Task: estimate the ML-r²SCAN result for Pt$_{8}$Mg$_{2}$Zn (space group C2/m).
Answer: Debye-averaged speed of sound 2.26 km s⁻¹

Task: estimate the ML-r²SCAN result for TiZr$_{2}$ (space group P4/mmm).
Answer: Debye-averaged speed of sound 2.90 km s⁻¹

Task: estimate the ML-r²SCAN result for Ba$_{3}$AmInO$_{6}$ (space group R$\bar{3}$c).
Answer: Debye-averaged speed of sound 2.75 km s⁻¹

Task: estimate the ML-r²SCAN result for GdIn$_{3}$Ag$_{4}$Sn$_{2}$HgS$_{13}$ (space group P$\bar{1}$).
Answer: Debye-averaged speed of sound 1.92 km s⁻¹